Within ML-r²SCAN+D3, amorphous Te₀.₄₈Ge₀.₂₇As₀.₁₅Se₀.₁ (remark: a learned potential made the glass) is found to have an estimated gap without tail states of 1.04 eV.

La₃BiTe₆ in Cmc2₁, no. 36 was studied in ML-HSE06 hybrid DFT, where its estimated band gap equals 1.29 eV.

amorphous boron zirconium silicon magnesium oxynitride (B₀.₄₈Zr₀.₂Si₀.₁₇Mg₀.₁₅O₁.₂₇₃N₀.₂₂₅) was studied in ML-r²SCAN+rVV10 (remark: a learned potential made the glass), where its Young's modulus equals 84 GPa.

monolayer antimonene on Ru(10-11) was studied in ML-r²SCAN+rVV10, where its unrelaxed work of separation equals 2.75 J/m².

Within ML-r²SCAN+rVV10, ZnGa₂Ge₉Se₇S₆ in I4̄2m, no. 121 is found to have a shear modulus of 22.4 GPa.

Within ML-r²SCAN+rVV10, the (001) KSe₄S₅ surface in P1̄, no. 2 is found to have an ionization potential of 5.04 eV.

Within ML-r2SCAN meta-GGA, CoPd₅Se₄ in I222, no. 23 is found to have a bulk modulus of 108 GPa.

a film of barium telluride (100) on calcium oxide (100), fit 2 was studied in ML-r²SCAN+rVV10 (remark: this method failed a lab check), where its work of separation equals 0.41 J/m².

the (101̄1) Bi₂O₃ surface in R3̄m, no. 166 (from the bulk band edges) was studied in ML-r²SCAN+rVV10, where its ionization potential equals 5.06 eV.

Within ML-r²SCAN+rVV10 with HSE06 band edges, interstitial Li in Sn(IO3)4 in P-1 (remark: further charges may be stable) is found to have a transition level above valence band (+1/0) of 3.09 eV.

Within ML-r²SCAN+rVV10, amorphous Se₀.₈₄Si₀.₁P₀.₀₆ (remark: a learned potential made the glass) is found to have a formation energy of -0.06 eV/atom.

Within ML-r2SCAN meta-GGA, crystalline Zr3MoC4 on amorphous HfO2 (remark: a learned potential made the glass; this method failed a lab check) is found to have an effective work function of 4.15 eV.

Within ML-HSE06 hybrid DFT, the (012̄) Fe₂AlP₃O₁₂ surface in P1̄, no. 2 (from the bulk band edges) is found to have an ionization potential of 9.15 eV.

Within ML-r2SCAN meta-GGA, the (10-12) surface of InTi4N3 in P63/mmc is found to have a work function of 3.29 eV.

the (131) Mg₅ZnO₆ surface in C2/m, no. 12 was studied in ML-r²SCAN+U, where its surface energy equals 1.07 J/m2.

Within ML-HSE06 hybrid DFT, Rb₂CdP₂Se₆ in P2₁/c, no. 14 is found to have an estimated band gap of 2.78 eV.

Within ML-r²SCAN with hybrid band edges, an a-Hf₀.₇Nb₀.₃O₁.₈₄N₀.₂/gallium nitride stack (remark: a learned potential made the glass; this method failed a lab check) is found to have an electron barrier of 0.95 eV.

Within ML-HSE06 hybrid DFT, K4Ga3Ni3F17 in Cc is found to have an electronic permittivity of 2.18.

Within ML-r2SCAN meta-GGA, the Zr₃Ir/a-HfSiO₄ interface (remark: a learned potential made the glass; this method failed a lab check) is found to have an effective work function of 3.89 eV.

two-layer HgBi₂O₄ was studied in ML-r²SCAN+rVV10 (remark: this method failed a lab check), where its work of separation equals 0.499 J/m².

Within ML-r²SCAN+rVV10, amorphous Ti₀.₄₆Zr₀.₃₁Hf₀.₁₃Al₀.₁O₁.₉₅ (remark: a learned potential made the glass) is found to have a formation energy of -3.47 eV/atom.

an a-Si₀.₇Al₀.₃O₁.₁₃N₀.₄₈/silicon stack was studied in ML-r²SCAN with hybrid band edges (remark: a learned potential made the glass; this method failed a lab check), where its electron barrier equals 2.11 eV.

Pd2B on Cd2SeTe(110) was studied in ML-r2SCAN meta-GGA, where its interface energy equals 0.60 J/m².

Au₂P₃ in C2/m, no. 12 was studied in ML-r2SCAN meta-GGA, where its bulk modulus equals 91 GPa.

SmMnAlO₅ in Pbam, no. 55 was studied in ML-r²SCAN+U, where its formation energy equals -3.05 eV/atom.

Within ML-r2SCAN meta-GGA, Mo₂Al₃Si₃ in P2₁/c, no. 14 (remark: without LO-TO splitting) is found to have a highest zone-center phonon of 467 cm-1.

CsInBi₆ in Fd3̄m, no. 227 was studied in ML-r2SCAN meta-GGA, where its resistivity at 300 K equals 89 μΩ cm.

Within ML-r2SCAN meta-GGA, the (100) surface of Zr3O2 in Ama2 is found to have an adsorption energy of S by r2SCAN of -3.52 eV.

amorphous SiO2/HfO2 with an oxide layer of 50% La and 50% Nb was studied in ML-r2SCAN meta-GGA (remark: a learned potential made the glass; this method failed a lab check; the HfO2 is largely crystalline), where its threshold shift equals -0.374 V.

Within ML-r2SCAN meta-GGA, the (101) surface of CsAgC2 in P42/mmc is found to have an ionization potential of 4.30 eV.

the (100) Ti₈CuSi₈Ni₇ surface in Pna2₁, no. 33 was studied in ML-r2SCAN meta-GGA, where its adsorption energy of O by r2SCAN equals -2.48 eV.

Within ML-DD-RSH-CAM, Co_Zn in Zn₃Si₄TeO₁₄ in Pnma, no. 62 (remark: further charges may be stable) is found to have a transition level above valence band (0/-1) of 6.59 eV.